At the ML-r²SCAN and r²SCAN+rVV10 level, Li<sub>2</sub>Ba<sub>3</sub>Te<sub>4</sub> in C2/m shows a low-frequency dielectric constant of 11.8.

According to ML-r²SCAN+rVV10, Cmcm DyCl3(021) on Pa-3 CuS2(100) (remark: this method failed a lab check) has a work per unit area to separate the interface into two free surfaces of 0.25 J/m^2.

According to ML-r²SCAN with HSE06 band edges, Mg on the Ba site in MgBa<sub>2</sub>F<sub>6</sub> in P-3m1 (at the defect's most favorable μ limit) (remark: further charges may be stable) has a defect formation energy E^f for a mid-gap Fermi level of 1.47 eV.

At the ML-r²SCAN+rVV10 level, a stack of two Mg<sub>2</sub>As<sub>2</sub>Se<sub>5</sub> monolayers (remark: this method failed a lab check) shows an energy per unit area required to separate the layers of 0.288 J/m^2.

According to ML-r2SCAN meta-GGA, V3Be on amorphous HfO2 with 4.5 O/nm² between them (remark: a learned potential made the glass) has an unrelaxed W<sub>sep</sub> of 3.37 J/m^2.

At the ML-r²SCAN+rVV10 level, a-Ga–Ge–Te (23 at.% Ga, 16 at.% Ge and 61 at.% Te) (remark: a learned potential made the glass) shows a Young's modulus (Y) of 26.4 GPa.

According to ML-RPBE, the (11-20) surface of Zr3MgPd4 in R-3m has a RPBE adsorption energy of OH of -1.76 eV.

According to ML-r²SCAN with hybrid band edges, the amorphous Lu<sub>2</sub>O<sub>3</sub>/InAs insulator-semiconductor interface (remark: a learned potential made the glass; this method failed a lab check) has a conduction band offset (Lu<sub>2</sub>O<sub>3</sub> relative to InAs) of 3.09 eV.

At the ML-r²SCAN+rVV10 level, MnPbI4 in C2/m shows a CBM effective mass of 0.56 m_0.

At the ML-r²SCAN+rVV10 level, cubic Laves phase YRh<sub>2</sub>(111) on trigonal Co<sub>2</sub>AlSi<sub>2</sub>(0001) (remark: this method failed a lab check) shows a work per unit area to separate the interface into two free surfaces of 3.62 J/m^2.

According to an ML model of a dielectric-dependent hybrid+SOC, Ba0.5Pb0.5ZrO3/Ba0.5Ca0.5Hf0.75Ge0.25O3 on Ba0.5Sr0.5ZrO3(001) (remark: this method failed a lab check) has a conduction band step from Ba<sub>0.5</sub>Pb<sub>0.5</sub>ZrO<sub>3</sub> to Ba<sub>0.5</sub>Ca<sub>0.5</sub>Hf<sub>0.75</sub>Ge<sub>0.25</sub>O<sub>3</sub> of 0.91 eV.

According to an ML model of the study of adsorption in HSE06 (starting from r²SCAN+rVV10's structures), the (0 0 1) surface plane of Zr<sub>6</sub>PaGdO<sub>16</sub> in I-4m2 has a HSE06 adsorption energy of CO of -0.41 eV.

According to ML-r²SCAN and HSE06, ReBaSbO<sub>7</sub> in R-3 has a low-frequency dielectric constant of 10.6.

At the ML-HSE06+SOC level, GaSb/In0.5Al0.5As on InSb(001) (remark: this method failed a lab check) shows a conduction band step from GaSb to In<sub>0.5</sub>Al<sub>0.5</sub>As of -0.20 eV.

According to an ML model of a dielectric-dependent hybrid+SOC, the Sr<sub>0.5</sub>Pb<sub>0.5</sub>ZrO<sub>3</sub>/Ba<sub>0.5</sub>Sr<sub>0.5</sub>HfO<sub>3</sub> heterojunction grown on BiLuO<sub>3</sub>(001) (remark: this method failed a lab check) has a conduction band step from Sr<sub>0.5</sub>Pb<sub>0.5</sub>ZrO<sub>3</sub> to Ba<sub>0.5</sub>Sr<sub>0.5</sub>HfO<sub>3</sub> of 0.47 eV.

According to ML-r²SCAN+rVV10, Si<sub>3</sub>Nd<sub>2</sub>Cl<sub>4</sub> in P3m1 has a CBM effective mass of 0.54 m_0.

At the ML-HSE06 hybrid DFT level, a Mg atom occupying a P lattice site in NaP in P2<sub>1</sub>2<sub>1</sub>2<sub>1</sub> (remark: further charges may be stable) shows an acceptor ionization energy (0/-) of 0.81 eV.

At the ML-r2SCAN meta-GGA level, Pt<sub>15</sub>Ni<sub>3</sub>Fe<sub>26</sub>MgY<sub>3</sub> in P2/m shows a G-modulus of 62 GPa.

According to ML-HSE06+SOC, the InGaAs (In content 43.75%)/In<sub>0.25</sub>Al<sub>0.625</sub>Ga<sub>0.125</sub>As<sub>0.3125</sub>Sb<sub>0.6875</sub> heterojunction grown on GaSb(001) (remark: this method failed a lab check) has a valence band step from In<sub>0.25</sub>Al<sub>0.625</sub>Ga<sub>0.125</sub>As<sub>0.3125</sub>Sb<sub>0.6875</sub> to In<sub>0.4375</sub>Ga<sub>0.5625</sub>As of 0.00 eV.

According to ML-r²SCAN with HSE06 band edges, a Nb atom occupying an As lattice site in MgSiAs<sub>2</sub> in I-42d (at the defect's most favorable μ limit) (remark: further charges may be stable) has a defect formation energy E^f for a mid-gap Fermi level of 3.78 eV.

According to ML-r2SCAN meta-GGA, the (10-10) surface of Mn4ZnInC2 in P-6m2 has a workfunction of 4.31 eV.

According to ML-r2SCAN meta-GGA, PbPt<sub>8</sub>ZnBa in P422 has an incompressibility of 160 GPa.

At the ML-r²SCAN+rVV10 level, MnSbBi<sub>2</sub> in R3m shows a G-modulus of 12.5 GPa.

At the ML-r2SCAN meta-GGA level, SnNiAs in Pmn2<sub>1</sub> shows a room-temperature resistivity of 18.5 μΩ·cm.

According to ML-r²SCAN+rVV10, Hg<sub>11</sub>GeTe<sub>8</sub>Se<sub>3</sub> in R-3 has a G-modulus of 11.7 GPa.

At the ML-r2SCAN meta-GGA level, Hf<sub>3</sub>Au<sub>7</sub> in P6<sub>3</sub>mc shows an estimated energy gap of 0.00 eV.

At the ML-r2SCAN meta-GGA level, a-In–Si (59 at.% In and 41 at.% Si) (remark: a learned potential made the glass) shows a static relative permittivity of 23.0.

According to ML-r²SCAN+rVV10, body-centered cubic Ta(110) on trigonal Si<sub>3</sub>N<sub>4</sub>(10-10) (remark: this method failed a lab check) has a work per unit area to separate the interface into two free surfaces of 3.75 J/m^2.

At the ML-r²SCAN+rVV10 level, the (102) surface of BaCaGe2Mo4N4O24 in P21/m shows an E<sub>vac</sub> − E<sub>VBM</sub> of 7.22 eV.

At the ML-r2SCAN meta-GGA level, RbKH<sub>2</sub>I<sub>4</sub> in Pmn2<sub>1</sub> shows an ε<sub>elec</sub> from r2SCAN of 3.00.

According to ML-r2SCAN meta-GGA, a single chromium impurity atom in Ir in Fm-3m has a ΔH<sub>sol</sub> (elemental solute reference) of -0.88 eV.

According to an ML model of a dielectric-dependent hybrid+SOC, the β-AlIn<sub>0.25</sub>Ga<sub>0.75</sub>O<sub>3</sub>/β-(In<sub>0.125</sub>Ga<sub>0.875</sub>)<sub>2</sub>O<sub>3</sub> heterojunction grown on β-Al<sub>0.5</sub>In<sub>0.25</sub>Ga<sub>1.25</sub>O<sub>3</sub>(001) (remark: this method failed a lab check) has a valence band step from β-In<sub>0.25</sub>Ga<sub>1.75</sub>O<sub>3</sub> to β-AlIn<sub>0.25</sub>Ga<sub>0.75</sub>O<sub>3</sub> of -0.13 eV.